# Estimates from a network trained on simulations for real and hypothetical materials (not simulated directly)

[ML-r²SCAN] MgZrIrAl (F-43m), (111) surface, from the bulk band edges: ionization potential = 3.47 eV
[ML-r²SCAN+rVV10] a-W62H22Ge16 (ρ = 2.708 g/cm³) (remark: a learned potential made the glass): elastic modulus = 263 GPa
[ML-r²SCAN+rVV10 with HSE06 band edges] Sc2CF2 (P-3m1), V on Sc's site, in the growth that favours it most (remark: further charges may be stable): energy of defect formation with the Fermi level at the gap centre = 1.39 eV
[ML-r²SCAN] Ti3Cu4 on AlN(0001): energy per unit interface area = 1.79 J m-2
[ML-r²SCAN with HSE06's shift] a-Al2O3-MgO (molar ratio 69.5:30.5) (remark: a learned potential made the glass; this method failed a lab check): predicted E_g (Tauc) = 5.27 eV
[ML-r²SCAN+rVV10] a-SiO2-P2O5-La2O3 (molar ratio 70.1:26:3.9) (remark: a learned potential made the glass): volumetric mass density = 2.59 g/cm3
[ML-r²SCAN+rVV10] Sc5Zr5Bi6 (Amm2, #38): elastic shear modulus = 43.4 GPa
[ML-r²SCAN+rVV10 with HSE06 band edges] orthorhombic GaO2H(100)/rhombohedral Sb2Te3(0001) junction: valence band step from the substrate to the film = -3.90 eV